These calculated values have been blurred a little, so none is exact

Within approximate HSE06, yttrium substituting for hafnium beside lanthanum in place of one hafnium atom in Hf0.5Zr0.5O2 in hafnia's polar orthorhombic form, with Hf and Zr in alternate (001) planes is found to have a binding energy at E_F = mid-gap of 0.02 eV.